A: Co2Pt (Fm-3m) has an ML-estimated lattice constant a of 3.02 Å. What's the ML-estimated lattice constant a of GdCd2 [P63/mmc, #194]? It's 5.140 Å.